Estimated by a model fitted to DFT

formula; space group; case; method; binding energy for Fermi energy at the conduction band edge (energy cost of separating the pair) [eV]
polar orthorhombic HfO2; Pca21; tantalum-iodine pair (Ta(Hf)–I(O)); ML-HSE06; 0.89